Machine-learning estimates for real and hypothetical materials

[ML-r2SCAN] SrLa2TiO6 (space group R3, #146): VB1–VB2 splitting = 0.023 eV
[ML-r2SCAN] Li2LaBS4 (space group I-42m, #121): VB1–VB2 splitting = 0.540 eV
[ML-r2SCAN+rVV10] C14H13IO3 (space group P-1, #2): VB1–VB2 splitting = 0.036 eV
[ML-r2SCAN+rVV10] C24H38Ge2 (space group P-1): VB1–VB2 splitting = 0.339 eV
[ML-r2SCAN] Zr2(CN2)N2 (space group P-3m1, #164): VB1–VB2 splitting = 0.465 eV
[ML-r2SCAN+rVV10] Sn18H24FeN14O6 (space group R-3): VB1–VB2 splitting = 0.053 eV
[ML-r2SCAN+rVV10] C7H12GaBCl6N2 (space group P2_1, #4): VB1–VB2 splitting = 0.002 eV
[ML-r2SCAN+rVV10] Fr2KNbTe4 (space group I-42m, #121): VB1–VB2 splitting = 0.004 eV
[ML-r2SCAN+rVV10] ScGaTe2Se (space group P3_1, #144): VB1–VB2 splitting = 0.059 eV
[ML-r2SCAN] Ba2Ra4Ti2SnO12 (space group Cmce, #64): VB1–VB2 splitting = 0.000 eV
[ML-r2SCAN+rVV10] B12H6Br4 (space group P21/c): VB1–VB2 splitting = 0.001 eV
[ML-r2SCAN] K3Yb(PO4)2 (space group P2_1/m, #11): VB1–VB2 splitting = 0.002 eV
[ML-r2SCAN+rVV10] Tl2B2Se7 (space group C2/c, #15): VB1–VB2 splitting = 0.073 eV
[ML-r2SCAN+rVV10] YH19C15BrO3 (space group P1, #1): VB1–VB2 splitting = 0.383 eV
[ML-r2SCAN] NaSbF6 (space group Fm-3m): VB1–VB2 splitting = 0.000 eV
[ML-r2SCAN+rVV10] Fr5Na3H8 (space group R-3m, #166): VB1–VB2 splitting = 0.188 eV